Surrogate-model predictions

With ML-HSE, we obtain for Ca₄Zn₂BHO₈ (space group P2₁3) a predicted band gap of 4.83 eV.

With ML-HSE, we obtain for RbLaTeSe (space group R3m) a predicted band gap of 2.45 eV.

Calculations on LaMg6Sc2Ag3Se12 (space group Cm) with an ML model of an optimally tuned hybrid with spin-orbit coupling yield a predicted band gap of 2.53 eV.

Calculations on CaFeAm₂S₅ (space group R3̄m) with ML-HSE yield a predicted band gap of 0.06 eV.

With ML-HSE, we obtain for KBaAmO₄ (space group Pnnm) a predicted band gap of 2.65 eV.

Calculations on CsAg₂RuCl₆ (space group P1̄) with ML-HSE yield a predicted band gap of 1.86 eV.

Calculations on Bi₃InTe₆ (space group Cmc2₁) with ML-HSE yield a predicted band gap of 0.79 eV.

Calculations on Ba₁₂Al₁₆W₂O₄₁ (space group P1) with ML-DD-r2SCANH yield a predicted band gap of 2.78 eV.

With ML-HSE, we obtain for Ti3Ni7Pt4Rh2 (space group P1) a predicted band gap of 0.00 eV.

Calculations on benitoite-type BaTiSi₃O₉ with ML-HSE yield a predicted band gap of 5.02 eV.

With ML-HSE, we obtain for digallium tritelluride (space group I4̄2d) a predicted band gap of 1.38 eV.

Calculations on ZnMn₂Ti₃(PSe₄)₆ (space group R3) with ML-HSE yield a predicted band gap of 0.10 eV.

Calculations on NaLuCa₆S₈ (space group Immm) with ML-HSE yield a predicted band gap of 3.39 eV.

Calculations on Tl₂BiPuS₄ (space group P2₁) with ML-DD-r2SCANH with spin-orbit coupling yield a predicted band gap of 1.41 eV.

Calculations on NbPdSeO₆ (space group Pnna) with ML-HSE yield a predicted band gap of 2.05 eV.

Calculations on Cs2Pd(BrO3)6 (space group R-3) with ML-HSE yield a predicted band gap of 3.52 eV.